CuPO3 (P-31m) by ML-r2SCAN => widest phonon gap 163 cm-1
ScIn(AsO₄)₂ (I4̄m2) by ML-r2SCAN => widest phonon gap 238 cm-1
SrGd₂Se₄ (Fd3̄m) by ML-r2SCAN+rVV10 => widest phonon gap 7 cm-1
Rb₃Nd₃SmTlSe₈ (I4/mmm) by ML-r2SCAN+rVV10 => widest phonon gap 1 cm-1
Ni2Pt3O8 (I4/mmm) by ML-r2SCAN => widest phonon gap 33 cm-1
Mn₃NiF₆ (P2₁/c) by ML-r2SCAN+U => widest phonon gap 0 cm-1
C4H17B11 (P21/m) by ML-r2SCAN => widest phonon gap 1085 cm-1
ZrPt₄Al₅ (Amm2) by ML-r2SCAN => widest phonon gap 30 cm-1
Ca₄Zn₂Cd₂S₉ (Fdd2) by ML-r2SCAN => widest phonon gap 17 cm-1
TlGaSe₂ (thallium gallium diselenide) (C2/m) by ML-r2SCAN+rVV10 => widest phonon gap 24 cm-1
KClF4 (Immm) by ML-r2SCAN => widest phonon gap 92 cm-1
SrMgO₂ (Cmc2₁) by ML-r2SCAN => widest phonon gap 6 cm-1
SiSnTe2S5 (P-1) by ML-r2SCAN+rVV10 => widest phonon gap 110 cm-1
Co2(SO4)(TeO3)2 (C2/c) by ML-r2SCAN => widest phonon gap 207 cm-1
Cs₂Ga₂TeS₃ (Cm) by ML-r2SCAN+rVV10 => widest phonon gap 42 cm-1
ZnCl₂ (zinc chloride) (Pbcn) by ML-r2SCAN => widest phonon gap 20 cm-1
CoSbSe₃ (Pnma) by ML-r2SCAN => widest phonon gap 3 cm-1
NiTm₂O₄ (Pnma) by ML-r2SCAN => widest phonon gap 18 cm-1
Sc₄Sn₃As₄ (Immm) by ML-r2SCAN => widest phonon gap 6 cm-1
Sr₃CaTe₄ (P1) by ML-r2SCAN+rVV10 => widest phonon gap 1 cm-1
CuAu3Te2 (R-3m) by ML-r2SCAN => widest phonon gap 36 cm-1
Sc₅Ga₃ (P6₃/mcm) by ML-r2SCAN => widest phonon gap 3 cm-1
Pd₄TeSe₃ (R3m) by ML-r2SCAN => widest phonon gap 9 cm-1
NaIrBi (P4/nmm) by ML-r2SCAN => widest phonon gap 9 cm-1
Pt2VS6 (P-1) by ML-r2SCAN+rVV10 => widest phonon gap 15 cm-1
Ba3AcCr2O8 (P1) by ML-r2SCAN+U => widest phonon gap 24 cm-1
CdBeS₂ (I4̄2d) by ML-r2SCAN => widest phonon gap 100 cm-1
SrSe₃ (Aea2) by ML-r2SCAN+rVV10 => widest phonon gap 46 cm-1
CoTaMoO6 (P42nm) by ML-r2SCAN+U => widest phonon gap 36 cm-1
LaCu2O4 (I41/a) by ML-r2SCAN => widest phonon gap 10 cm-1
Sr3FeAsO6 (R-3c) by ML-r2SCAN+U => widest phonon gap 12 cm-1
Li2SO4 (Fddd) by ML-r2SCAN => widest phonon gap 330 cm-1